# ML estimates for possibly hypothetical materials (not calculations)

Crystal	Symmetry	Case	Method	Remark	Result
Cu2 O3 Rb2	I4_1/amd	neutral point defect v(O), oxygen-rich environment	ML-DFT-r2SCAN	-	formation energy before relaxation 3.54 eV
NaCaCl3	R-3	-	ML-r²SCAN+rVV10	-	CB1–CB2 separation 0.54 eV
Au1 Ga1 V4	Cmmm	-	ML-DFT-r2SCAN	-	atomisation energy per atom 4.32 eV/atom
Gd1 Mg2 O3	P-3m1	-	ML-DFT-r2SCAN	-	worst-axis ρ0λ 317 ×10⁻¹⁶ Ω m²
RaPb2O2Te	P21/m	-	ML-r²SCAN with spin–orbit coupling	-	conduction-band spin splitting 0.0 meV
F1 Hf4 Ho4 Na5 O16	I-4	-	ML-DFT-r2SCAN	-	below-gap reflectance 0.095
fluorite-type rhodium dihydride	-	-	ML-DFT-r2SCAN	-	interband part of Im ε(ω) at a photon energy of 0.5 eV 18.3
a-NiWN (atomic ratio Ni:W:N = 46:45:9)	-	-	ML-DFT-r2SCAN	a learned potential made the glass	mean coordination number 11.5